compound; space group; case; functional; remark; result
Ce2KLiO5 (100); I4/mcm; -; ML-r²SCAN; -; ionization potential 4.5 eV
Al2In5Mg5; C2/m; -; ML-r²SCAN; -; shear modulus G 15 GPa
B2CrTi; Amm2; B_i migration, path: the easiest; ML-r²SCAN on a learned potential's paths; -; E_mig 1.4 eV
Be2F8Li3Na; Ima2; -; ML-r²SCAN; -; electron band mass 0.7 m_e
BaCu2O10PtSr2Y2; Cm; -; ML-HSE06, on the structure from r²SCAN+U; -; high-frequency dielectric constant 4.3
barium monosulfide (001); I4/mmm; -; ML-r²SCAN; -; surface energy γ 0.3 J/m^2
F12NiV2; P-1; -; ML-r²SCAN+U+rVV10 and HSE06; -; high-frequency dielectric constant 2.8
amorphous Ge24Sb23Ga12Se41; -; -; an ML model of a learned potential; -; dens. 5.1 g/cc
AlNi4O5; I4/mmm; -; ML-r²SCAN; -; bulk elastic modulus 213 GPa
Os/4H-SiC (0001) Schottky contact; -; -; ML-r²SCAN with HSE06 band edges; this method failed a lab check; n-type barrier height 2.1 eV
Co3Cu3Li3S4Se8; R3m; -; ML-r²SCAN; -; shear modulus G 28 GPa
B dissolved in Co at 500 K; -; -; ML-r²SCAN; -; ΔG_seg (bulk → GB) -1.5 eV
thallium monoiodide; Imma; -; ML-r²SCAN and r²SCAN+rVV10; -; ε_s 18
Sr6RhN; C2/m; (001) surface; ML-PBEsol; -; surface energy γ 0.4 J/m^2
Mn2Pt8Zn (001); I4mm; -; ML-RPBE; -; RPBE ΔE_ads(*H) -0.3 eV
tetragonal TiAl3 (112) on a cubic Lu2O3 (110) substrate; -; -; ML-r²SCAN+rVV10 with HSE06 band edges; this method failed a lab check; n-type barrier height 1.6 eV
amorphous Ge16Se33Te51; -; -; ML-r²SCAN+rVV10; a learned potential made the glass; dens. 5.0 g/cc
O4PZr; Cm; -; ML-HSE06; -; high-frequency dielectric constant 3.3
a-Sb46Ge30Se24; -; -; ML-r²SCAN+rVV10; a learned potential made the glass; dens. 5.6 g/cc
InRhU (20-21); P-62m; -; ML-r²SCAN; -; surface energy γ 1.3 J/m^2
Hf3N2O3; Cm; iron substitutional on hafnium (Fe_Hf); ML-HSE06; further charges may be stable; trap level E_t − E_v (0/−1) 0.4 eV
a-C55H21Si17O7 (2.746 g/cm3); -; -; ML-r²SCAN+rVV10; a learned potential made the glass; E 271 GPa
R-3m LiPb(11-20) on Fd-3m ZnAl2O4(100), fit 2; -; -; ML-r²SCAN+rVV10; this method failed a lab check; work of interfacial separation 2.0 J/m^2
monolayer PdSe2 on Rh(111); -; -; ML-r²SCAN+rVV10 with HSE06 band edges; this method failed a lab check; n-type barrier height 1.0 eV